Approximate values from a learned model for materials that may not exist

When Tl2CoCl4 (P21/c) is calculated with ML-r2SCAN+U+rVV10 and HSE06, the electronic permittivity is 3.62.

When In2N7P3 (C2/c, #15) is calculated with ML-r²SCAN, the electronic permittivity is 5.42.

When Ga5Gd3Lu2O15 (Cm, #8) is calculated with ML-HSE06, the electronic permittivity is 3.86.

When As2CoO6 (Pbcn, #60) is calculated with ML-HSE06, the electronic permittivity is 4.04.

We ran ML-r2SCAN+U and HSE06 on Ba2FeO5Tl (Cmc2_1, #36) and found that its electronic permittivity is 4.38.

When GeHg2S14Ti2Y4 (I-4, #82) is calculated with ML-r²SCAN, the electronic permittivity by r2SCAN is 8.2.

We ran ML-HSE06 on Au2Ni3O15Y5 (C2, #5) and found that its electronic permittivity is 5.97.

We ran ML-r²SCAN on Dy2Si2O7 (P-1) and found that its electronic permittivity is 3.33.

When double perovskite La2NiO6Ti is calculated with ML-HSE06, on the structure from r2SCAN+U, the electronic permittivity is 4.89.

We ran ML-r²SCAN on AlGaO4Zn (P2/m, #10) and found that its electronic permittivity by r2SCAN is 3.53.

When F6NiPt (R-3, #148) is calculated with ML-r²SCAN, the electronic permittivity by r2SCAN is 3.20.

When Br3MnTl (C2/m, #12) is calculated with ML-r2SCAN+U+rVV10 and HSE06, the electronic permittivity is 3.98.

We ran ML-PBEsol+U on Mn2Y2O7 (Fd-3m) and found that its electronic permittivity is 7.55.

When Mg2O4Zr (Fd-3m, #227) is calculated with ML-r2SCAN0, the electronic permittivity is 3.11.

We ran ML-r²SCAN on As2Ca2IrO9 (P2_1/c, #14) and found that its electronic permittivity is 4.19.

We ran ML-r²SCAN on As2Cs3Ga (P2_1/c, #14) and found that its electronic permittivity by r2SCAN is 5.49.

When InO6SbSn (P-31c, #163) is calculated with ML-HSE06, the electronic permittivity is 3.90.

We ran ML-r²SCAN on In2SnO4 (Pc) and found that its electronic permittivity by r2SCAN is 5.36.

When Cs2FeO3 (Cmce, #64) is calculated with ML-HSE06, on the structure from r2SCAN+U, the electronic permittivity is 3.41.

When N4WZn3 (Pmn2_1, #31) is calculated with ML-HSE06, the electronic permittivity is 5.85.

When Au3Cr7O12 (P6_3/mcm, #193) is calculated with ML-HSE06, the electronic permittivity is 6.11.

We ran ML-HSE06 on CaLu2O6Ru (I4/m, #87) and found that its electronic permittivity is 4.76.

We ran ML-r²SCAN on BeGeLi2S4 (I-4, #82) and found that its electronic permittivity by r2SCAN is 4.63.

When AgK5O18V6 (P1, #1) is calculated with ML-r²SCAN, the electronic permittivity by r2SCAN is 3.36.

When MoO3Y (Pnma, #62) is calculated with ML-HSE06, the electronic permittivity is 5.23.

We ran ML-HSE06 on LiUBr5 (C2/c) and found that its electronic permittivity is 3.33.

We ran ML-r²SCAN on I2O12Zn5 (P312, #149) and found that its electronic permittivity is 4.21.

We ran ML-r²SCAN on C24H32N4O6 (P2, #3) and found that its electronic permittivity by r2SCAN is 2.65.

When Ga4O7Zn (Cmcm, #63) is calculated with ML-HSE06, the electronic permittivity is 3.24.

We ran ML-r²SCAN on LiAcMo6Te6S2 (P1) and found that its electronic permittivity by r2SCAN is 14.1.

We ran ML-r2SCAN and r2SCAN+rVV10 on O2S2Sn3 (C2/m, #12) and found that its electronic permittivity is 6.86.

When GeS (P2_1/m, #11) is calculated with ML-r2SCAN and r2SCAN+rVV10, the electronic permittivity is 14.5.